Calculated results with some random noise added

* AlN in P63mc, B migration by the interstitial mechanism, wurtzite, charge -1, unpaired electrons: 2: approximate hybrid DFT (HSE06) (remark: If the spin changes on the way, to 0 unpaired electrons, the barrier in r2SCAN could be as low as 0.70 eV; In HSE06 the form with 0 unpaired electrons is 0.08 eV lower, and its own barrier is 0.64 eV) migration barrier (within the (0 0 1) plane) 2.1 eV
* GaN, diffusion of the O_N-V_N complex, q=+2: approximate hybrid DFT (HSE06) (remark: The guest and the vacancy have formal charges of one sign, so they may repel, and be kept together only by the definition) migration barrier (within the (0 0 1) plane) 4.03 eV
* InGaAs2 in P-4m2, Ar migration by the interstitial mechanism, ordered zinc-blende, charge 0: approximate DFT (r2SCAN) (remark: In r2SCAN, at the highest saddle, a mostly filled level lies 0.19 eV above the host's conduction edge, so with that method's gap the defect may not hold this charge there) migration barrier (within the (0 0 1) plane) 1 eV
* bulk 2H-MoS2, germanium hopping between interstitial positions, q=0: approximate hybrid DFT (HSE06) (remark: r2SCAN's barrier changed by -0.16 eV from the smaller supercell to the larger, so it may not be converged in the cell's size) migration barrier (within the (0 0 1) plane) 0.73 eV
* θ-Al2O3, diffusion of the Y_Al-V_Al complex, q=-3: approximate DFT (r2SCAN) migration barrier (along [0 1 0]) 2.76 eV
* GaAs in F-43m, Mn migration by the interstitial mechanism, zinc-blende, charge +2, unpaired electrons: 5: approximate DFT (r2SCAN) migration barrier (in all three dimensions) 0.34 eV
* C in Fd-3m, Cu migration by the interstitial mechanism, diamond-cubic, charge +1: approximate DFT (r2SCAN) (remark: The lowest form's or the saddle's largest moves, in the smaller cell and then in HSE06, add up to over 0.8 Å, so HSE06's value is less sure) migration barrier (in all three dimensions) 0.02 eV
* polar orthorhombic HfO2, bromine hopping between interstitial positions, q=-1: approximate DFT (r2SCAN) (remark: In r2SCAN a form with the displaced host atom further from the guest, or the host further rearranged, lies up to 0.3 eV below the lowest compact form) migration barrier (along [0 0 1]) 0.72 eV
* fluorite-type NiSi2, diffusion of the Au_Ni-V_Ni complex: approximate DFT (r2SCAN) (remark: In r2SCAN the search met a form with two or more host atoms on other elements' sites, 3.1 eV under the path's top) migration barrier (in all three dimensions) 3.74 eV
* SnO in P4/nmm, He migration by the interstitial mechanism, tetragonal, charge 0: approximate DFT (r2SCAN) migration barrier (within the (0 0 1) plane) 0.67 eV
* monoclinic ZrO2, indium hopping between interstitial positions, q=+1: approximate hybrid DFT (HSE06) migration barrier (within the (1 0 0) plane) 2.26 eV
* bixbyite In2O3, nitrogen hopping between interstitial positions, q=+3: approximate DFT (r2SCAN) migration barrier (in all three dimensions) 0.86 eV